Rough figures, taken from calculations and perturbed at random

* germanium, complex of substitutional P on the Ge sublattice and a H atom at an interstitial site: approximate HSE06 association energy for P_Ge(+1) + H_i(-1) → P_Ge–H_i(0) 0.99 eV